Q: What does ML-r2SCAN+U and HSE06 give for MgMnSiO4 olivine?
A: The static k value is 8.0.

Task: estimate the ML-r2SCANh result for Cr2IrRu3O9 in C2/c.
Answer: static k value 13.9

Task: estimate the ML-r2SCAN meta-GGA result for CsLaPdO3 in C2/m.
Answer: static k value 14.1

Task: estimate the ML-r2SCAN meta-GGA result for Lu3ScO6 in Ia-3.
Answer: static k value 13.8

Q: What does ML-r2SCAN meta-GGA give for SrC2O4·H2O in P-1?
A: The static k value is 5.64.

Q: What does ML-r2SCAN+U and HSE06 give for BaSm2Mn2ZnCoO9 in Immm?
A: The static k value is 23.0.

Q: What does ML-r2SCAN+U and HSE06 give for Co2P2O7 in P21/c?
A: The static k value is 8.5.

Task: estimate the ML-r2SCAN and r2SCAN+rVV10 result for Ag3NbTe2S2 in Cmm2.
Answer: static k value 6.47

Task: estimate the ML-PBE0 result for NaBa3TaO6 in R-3c.
Answer: static k value 19.1

Task: estimate the ML-r2SCAN meta-GGA result for Mg2GeO4 in P-3m1.
Answer: static k value 7.7

Q: What does ML-r2SCAN+rVV10 give for SrGe2O5 in Pnma?
A: The static k value is 8.6.

Task: estimate the ML-r2SCAN meta-GGA result for SrZrN2 in I41/amd.
Answer: static k value 136

Task: estimate the ML-r2SCAN and PBEsol+U result for MnCr2S4 in C2/m.
Answer: static k value 16.1

Task: estimate the ML-r2SCAN meta-GGA result for KCa6UN6 in I41/amd.
Answer: static k value 17.2

Task: estimate the ML-r2SCAN and r2SCAN+rVV10 result for CaZnTeS in R-3m.
Answer: static k value 11.1

Q: What does ML-r2SCAN and r2SCAN+rVV10 give for GeAsSe in Pnna?
A: The static k value is 10.8.

Q: What does ML-r2SCAN meta-GGA give for Hg2GaO2N in Cmc21?
A: The static k value is 15.0.

Q: What does ML-HSE06 hybrid DFT give for CsN3H in P1?
A: The static k value is 5.46.

Q: What does ML-r2SCAN and r2SCAN+rVV10 give for CaY2Te2Se2 in P2/m?
A: The static k value is 13.7.

Q: What does ML-r2SCAN+U and HSE06 give for KCoN3O9 in P-6c2?
A: The static k value is 4.69.

Q: What does ML-r2SCAN and r2SCAN+rVV10 give for BaCa2Sb2 in P-3m1?
A: The static k value is 12.5.

Q: What does ML-r2SCAN meta-GGA give for LaMoO3 in R-3c?
A: The static k value is 26.4.

Task: estimate the ML-r2SCAN meta-GGA result for KSm(SiO3)2 in C2/c.
Answer: static k value 8.2

Task: estimate the ML-r2SCAN meta-GGA result for La3LiSiO7 in P63.
Answer: static k value 17.1

Q: What does ML-r2SCAN+U and HSE06 give for Rb3Ni2F7 in I4/mmm?
A: The static k value is 5.47.

Task: estimate the ML-r2SCAN meta-GGA result for NaTaF6 in R-3.
Answer: static k value 4.86

Q: What does ML-r2SCAN and r2SCAN+rVV10 give for ordered K0.25Na0.75TbGeO4 in P21?
A: The static k value is 10.5.

Q: What does ML-r2SCAN+U and HSE06 give for Rb3MnCl5 in I4/mcm?
A: The static k value is 6.19.

Task: estimate the ML-r2SCAN+U and HSE06 result for BaSrTiF6 in P21/m.
Answer: static k value 9.1

Q: What does ML-r2SCAN meta-GGA give for LaHfSbO6 in Pna21?
A: The static k value is 17.2.

Q: What does ML-r2SCAN meta-GGA give for Li2ZnSnS4 in Pc?
A: The static k value is 7.4.

Q: What does ML-r2SCAN and r2SCAN+rVV10 give for CsDy(SeO3)F2 in P21/c?
A: The static k value is 7.8.